Surrogate-model predictions

compound, theory, remark, work of separation [J m⁻²]
Co-terminated CoSi(111) covered by Ce(111), ML-r²SCAN+rVV10, "this method has passed no lab check, and failed one on pairs that react", 3.33
trigonal InSiTe3(0001)/rhombohedral BaSiF6(11-20), ML-r²SCAN+rVV10, -, 0.21
orthorhombic HfSi2(010)/hexagonal Co(10-10), ML-r²SCAN+rVV10, -, 4.98
hexagonal MoC(11-20)/kagome CoSn(20-21), ML-r²SCAN+rVV10, -, 3.33
tetragonal Hf2Si(001)/cubic CrN(100), ML-r²SCAN+rVV10, this method failed a lab check: work of separation, 3.38
L21 Co2FeAl(111)/cubic SrMg(100), ML-r²SCAN+rVV10, -, 2.88
fcc Cu(100)/hexagonal Re(10-10), ML-r²SCAN+rVV10, -, 3.97
cubic Fe4N(111)/orthorhombic CaAg(010), ML-r²SCAN+rVV10, -, 2.18
orthorhombic Cu2SnTe3(101)/rhombohedral Bi2Te3(0001), ML-r²SCAN+rVV10, this method failed a lab check: work of separation, 0.37
Fm-3m ErAs(100) on Fm-3m NdN(100), ML-r²SCAN+rVV10, this method failed a lab check: work of separation, 1.13
Cmcm NbB(010) on Im-3m Mo(110), ML-r²SCAN+rVV10, -, 4.92
Li(110) on KMgF3(110) (cubic perovskite structure), ML-r²SCAN+rVV10, this method failed a lab check: a work of adhesion's change between two substrates, 0.73
tetragonal V3B2(110)/tetragonal BaNb4O6(100), ML-r²SCAN+rVV10, -, 4.12
rhombohedral KLaO2(10-14)/orthorhombic BaCl2(001), ML-r²SCAN+rVV10, -, 0.64
cubic ZrRh3(111)/cubic CeO2(110), ML-r²SCAN+rVV10, this method failed a lab check: work of separation, 1.95
P63/mmc AlTi4N3(0001) on Pnma NiSi(001), ML-r²SCAN+rVV10, -, 4.46